Estimated by a model fitted to DFT

crystal	theory	remark	result
cubic GaAs (111)B/rhombohedral KYS2 (0001) junction	ML-r2SCAN+rVV10	-	work of separation per unit area 0.7 J/m²
hexagonal WSe2 (0001)/cubic Ge (100) junction	ML-r2SCAN+rVV10	-	work of separation per unit area 0.4 J/m²
cubic LiZn (100)/cubic ScPtSb (110) junction	ML-r2SCAN+rVV10	this method failed a lab check: work of separation	work of separation per unit area 1.7 J/m²
tetragonal CrO2 (110)/tetragonal Sm2O2Te (101) junction	ML-r2SCAN+rVV10	this method failed a lab check: work of separation	work of separation per unit area 1.5 J/m²
L12 HfIr3 (100)/hexagonal NbSe2 (0001) junction	ML-r2SCAN+rVV10	-	work of separation per unit area 2.5 J/m²
cubic CsAu (110)/rhombohedral B6P (10-11) junction	ML-r2SCAN+rVV10	-	work of separation per unit area 1.2 J/m²
trigonal La2O3 (0001)/trigonal SrSb2O6 (11-20) junction	ML-r2SCAN+rVV10	-	work of separation per unit area 1.8 J/m²
trigonal SrMg2Sb2 (10-11)/cubic CdTe (100) junction	ML-r2SCAN+rVV10	-	work of separation per unit area 0.6 J/m²
Pd (001)/Si-terminated RuSi (111) interface	ML-r2SCAN+rVV10	this method has passed no lab check, and failed one on pairs that react	interface separation energy 4.3 J/m²
fcc Cu (111)/tetragonal NbAs (001) junction	ML-r2SCAN+rVV10	-	work of separation per unit area 3.9 J/m²
CsCl-type SmRh (100)/orthorhombic W2C (111) junction	ML-r2SCAN+rVV10	-	work of separation per unit area 4.6 J/m²
cubic CoSi (110)/cubic ZnS (110) junction	ML-r2SCAN+rVV10	this method failed a lab check: work of separation	work of separation per unit area 0.9 J/m²
β-Ta2N (11-2-1)/orthorhombic PtSi (011) junction	ML-r2SCAN+rVV10	-	work of separation per unit area 3.3 J/m²
tetragonal NbP (001)/cubic TiC (100) junction	ML-r2SCAN+rVV10	-	work of separation per unit area 3.2 J/m²
CsCl-type SmRh (111)/tetragonal Ti5Se4 (110) junction	ML-r2SCAN+rVV10	-	work of separation per unit area 2 J/m²
orthorhombic BaPd (111)/rhombohedral AgScO2 (01-12) junction	ML-r2SCAN+rVV10	this method failed a lab check: work of separation	work of separation per unit area 1.2 J/m²
cubic CaSe (100)/trirutile MgTa2O6 (100) junction	ML-r2SCAN+rVV10	-	work of separation per unit area 0.5 J/m²
P-6m2 MoP(0001) on R-3c IrF3(01-12)	ML-r2SCAN+rVV10	this method failed a lab check: work of separation	work of separation per unit area 3 J/m²
I41/amd ScVO4(110) on P2/c NiWO4(120)	ML-r2SCAN+rVV10	-	work of separation per unit area 1.2 J/m²
hexagonal Pt2Si3 (10-10)/cubic ScAs (100) junction	ML-r2SCAN+rVV10	-	work of separation per unit area 1.3 J/m²
Pb(001) on B-ended YB2(0001) (aluminium diboride structure)	ML-r2SCAN+rVV10	this method has passed no lab check, and failed one on pairs that react	interface separation energy 2.2 J/m²
rock-salt ThP (100)/tetragonal AgAlSe2 (110) junction	ML-r2SCAN+rVV10	this method failed a lab check: work of separation	work of separation per unit area 1.1 J/m²
tetragonal CuMnAs (001)/cubic BN (111)B junction	ML-r2SCAN+rVV10	this method failed a lab check: work of separation	work of separation per unit area 2.4 J/m²
tetragonal Sr4As2O (001)/tetragonal SmSF (001) junction	ML-r2SCAN+rVV10	-	work of separation per unit area 0.6 J/m²
orthorhombic TiSi (001)/bcc Mo (110) junction	ML-r2SCAN+rVV10	-	work of separation per unit area 3.9 J/m²
CsCl-type LiTl (110)/Td-WTe2 (001) junction	ML-r2SCAN+rVV10	-	work of separation per unit area 0.6 J/m²
Rh (001)/Pt-terminated PtCoO2 (0001) interface	ML-r2SCAN+rVV10	this method has passed no lab check, and failed one on pairs that react	interface separation energy 5.5 J/m²
rhombohedral Ti2O3 (11-20)/NaCl-type NdTe (100) junction	ML-r2SCAN+rVV10	-	work of separation per unit area 1.3 J/m²
AgMg (110)/CeO2 (111) interface	ML-r2SCAN+rVV10	this method failed a lab check: a work of adhesion's change between two substrates	interface separation energy 1.5 J/m²
rhombohedral NaInS2 (10-14)/PbFCl-type NdSF (001) junction	ML-r2SCAN+rVV10	-	work of separation per unit area 0.9 J/m²
monoclinic YTaO4 (010)/tetragonal AgAuF4 (112) junction	ML-r2SCAN+rVV10	-	work of separation per unit area 0.8 J/m²
CsCl-type NdCd (110)/cubic SrMg (100) junction	ML-r2SCAN+rVV10	-	work of separation per unit area 1.4 J/m²